{"compound": "ScNi/AlGaAs2(001) contact", "method": "ML-r2SCAN with HSE06 band edges", "remark": "this method failed a lab check", "ΦBn [eV]": 0.58}
{"compound": "ZrIr2/gallium arsenide (110) contact", "method": "ML-r2SCAN with HSE06 band edges", "remark": "this method failed a lab check", "ΦBn [eV]": 0.42}